Estimates, from a fitted model

Columns: ML-estimated atomic volume [Å³]; ML-estimated bulk modulus [GPa]
Sr3Sc2Ge3S12, 23 46
monoclinic AlVH7C2KO5 (P21/c, #14), 10.1 35
YTlPt, 22 100
K5H0.4Na0.6S4Cl2O12, 17.6 24
tetragonal LuAl2Ru2 (I4/mmm, #139), 16.7 140
CPb2O3F2, 14.6 49
K2LiLaB2O6, 13.6 62
Rb5SnP3, 35 20
K3LuO3, 19.7 49
LiSb3Se5, 26 32
CaLaI4, 39 19
Ho7InRh4Si12, 18.2 120
Sr6Zn7Br26, 31 21
NaNdGeO4, 13.9 90
PrNiAsO, 16.9 100
C7H9AuCl2P, 12.5 10
Rb2Sr3S4O16, 14.7 40
LiSi3PH6O7, 11.8 25
HoCr3B4S12, 17.8 60
BaLi2Hg2O4, 15.3 56
ZnK2V2CoO8, 14.9 53
BaAsSe, 31 36
Cs0.95Rb0.05SnI3, 45 14
CrAlGe, 14.7 100